Nb6In7Pt2 (P42/mnm, tetragonal); ML-r²SCAN; S-wave velocity VS: 2.37 km/s
P2Se2S (C2/m, monoclinic); ML-r2SCAN+rVV10; vibrational free energy at 298 K: -15 meV atom⁻¹